These calculated values have been blurred a little, so none is exact

At the approximate HSE06 level, a hafnium vacancy in monoclinic HfO2 (remark: the host may rearrange around v_Hf(0); the host may rearrange around v_Hf(-1)) shows a (0/-1) level measured from the valence band maximum of 1.98 eV.